Surrogate-model predictions

Formula & Functional & Remark & Result \\
\hline
film of beryllium (0001) on pseudobrookite-type tantalum(V) nitride (110) & ML-estimated r2SCAN+rVV10 & this method failed its lab check & ideal work of separation (W_sep) 1.56 J/m2 \\
Nb3Pt (100)/Zr2Ni (101) stack & ML-estimated r2SCAN+rVV10 & - & separation work 4.24 J/m2 \\
Ta2Ni (101)/aluminum (100) stack & ML-estimated r2SCAN+rVV10 & - & separation work 4.26 J/m2 \\
RbSmS2 (10-14)/thallium bismuth sulfide (10-14) stack & ML-estimated r2SCAN+rVV10 & - & separation work 0.88 J/m2 \\
P42/mnm MoO2(101) on Fm-3m Al(100) & ML-estimated r2SCAN+rVV10 & - & separation work 2.3 J/m2 \\
SrN6 (011)/SrZn2As2 (10-11) stack & ML-estimated r2SCAN+rVV10 & - & separation work 0.34 J/m2 \\
film of chromium (110) on Ti-terminated orthorhombic perovskite-type calcium titanate (010) & ML-estimated r2SCAN+rVV10 & this method failed a lab check: a work of adhesion's change between two substrates & ideal work of separation (W_sep) 2.21 J/m2 \\
film of ruthenium (0001) on S-terminated 211 MAX-type Ti2SC (0001) & ML-estimated r2SCAN+rVV10 & this method has passed no lab check, and failed one on pairs that react & ideal work of separation (W_sep) 2.49 J/m2 \\
TiGa3 (101)/palladium silicide (11-21) stack & ML-estimated r2SCAN+rVV10 & - & separation work 3.05 J/m2 \\
TbZn (110)/NbPd3 (101) stack & ML-estimated r2SCAN+rVV10 & - & separation work 3.47 J/m2 \\
CuAu (110)/CuAu3 (100) stack & ML-estimated r2SCAN+rVV10 & - & separation work 2.86 J/m2 \\
Fm-3m K2Te(111) on R-3 CaPtF6(01-12) & ML-estimated r2SCAN+rVV10 & - & separation work 0.74 J/m2 \\
indium bismuthide (001)/Fe3Al2Si4 (010) stack & ML-estimated r2SCAN+rVV10 & - & separation work 1.5 J/m2 \\
Ti2InN (0001)/SrAg5 (10-10) stack & ML-estimated r2SCAN+rVV10 & - & separation work 2.85 J/m2 \\
I41/amd YSi2(101) on P42/mnm MoO2(100) & ML-estimated r2SCAN+rVV10 & - & separation work 2.2 J/m2 \\
titanium disilicide (010) [Cmcm]/ditungsten boride (001) stack & ML-estimated r2SCAN+rVV10 & - & separation work 5.8 J/m2 \\